Machine-learning estimates, not calculations

| Formula | Case | Theory | Eb for Sr_{In} (q = 0) + Y_{In} (q = 0) ⇌ (Sr_{In}-Y_{In}) (q = 0) (> 0 is attractive) [eV] |
|---|---|---|---|
| bixbyite In2O3 | yttrium substituting for indium complexed with strontium substituting for indium (Y_{In}–Sr_{In}) | ML-HSE06 | 0.08 |